| formula | space group | functional | estimated E_gap [eV] |
|---|---|---|---|
| hexagonal Mo2Bi | P-6, No. 174 | ML-DFT-r2SCAN | 0.0 |
| tetragonal Tl2GeSe4 | I-42d, No. 122 | ML-r²SCAN+rVV10 | 1.2 |
| orthorhombic RbTlHg2Se4 | I222, No. 23 | ML-r²SCAN+rVV10 | 1.4 |
| monoclinic Sr2Ca3Ag4 | P21/c, No. 14 | ML-DFT-r2SCAN | 0.0 |
| cubic Pb2LuAl3O8 | Pn-3m, No. 224 | ML-r²SCANh | 4.2 |
| monoclinic K2Ag2UTe4 | C2/m, No. 12 | ML-r²SCAN+rVV10 | 0.4 |
| Ca4Mg13Al12 | I-43m | ML-DFT-r2SCAN | 0.0 |
| orthorhombic Sc3AsN | Pnma, No. 62 | ML-DFT-r2SCAN | 0.0 |
| K4SnSe4 | P-421c | ML-DFT-r2SCAN | 2.3 |
| triclinic AgZn3GaS5 | P1, No. 1 | ML-DFT-r2SCAN | 2.2 |
| tetragonal Li5BiO | P4/mmm, No. 123 | ML-DFT-r2SCAN | 1.0 |
| Mg15Mn3SiPRh4Au18 | R-3m | ML-DFT-r2SCAN | 0.0 |